{"formula": "orthorhombic CaZrO3(001)/perovskite LaRhO3(001) interface", "xc": "ML-r2SCAN+rVV10", "remark": "this method failed a lab check", "work per unit area to separate the interface into two free surfaces [J m-2]": 3.2}
{"formula": "iron indium sulfide (FeIn2S4)", "sg": "Fd-3m", "case": "(331) facet, from the bulk band edges", "xc": "ML-r2SCAN", "ionization potential [eV]": 5.6}
{"formula": "ZrAsTe", "sg": "Immm", "xc": "ML-r2SCAN+rVV10", "predicted band gap [eV]": 0.0}
{"formula": "RbMnNpO6", "sg": "P312", "xc": "ML-r2SCAN", "formation energy from the elements [eV per atom]": -2.4}
{"formula": "P4/mmm TiAlN2(001) [rock salt (100)] on P63/mmc K3Bi(0001)", "xc": "ML-r2SCAN+rVV10", "remark": "this method failed a lab check", "work per unit area to separate the interface into two free surfaces [J m-2]": 0.4}
{"formula": "LuSb2O4Cl", "sg": "P4/mmm", "xc": "ML-r2SCAN+U", "remark": "without LO-TO splitting", "ω_max(Γ) [cm-1]": 618}
{"formula": "Zr0.8B0.2O1.63N0.18 on top of GaN", "xc": "ML-r2SCAN with hybrid band edges", "remark": "a learned potential made the glass; this method failed a lab check", "conduction band offset (insulator relative to the semiconductor) [eV]": 1.4}
{"formula": "Rh7Pt(110)", "sg": "Fm-3m", "xc": "ML-r2SCAN", "electron work function [eV]": 4.7}
{"formula": "CaNi5Ga7(011)", "sg": "Imm2", "xc": "ML-r2SCAN", "electron work function [eV]": 4.0}
{"formula": "solid solution of boron in rhodium at a temperature of 900 K", "xc": "ML-r2SCAN", "grain-boundary segregation free energy ΔG_seg [eV]": -1.1}
{"formula": "cubic BaMoO3(110) contact to tetragonal BaWO4(001)", "xc": "ML-r2SCAN+rVV10 with HSE06 band edges", "remark": "this method failed a lab check", "n-type barrier height [eV]": 1.5}
{"formula": "alumina (Al2O3)", "sg": "R-3c", "case": "S interstitial (S_i), optimal growth conditions for forming the defect", "xc": "ML-r2SCAN with HSE06 band edges", "remark": "further charges may be stable", "E_form (EF at midgap) [eV]": 8.3}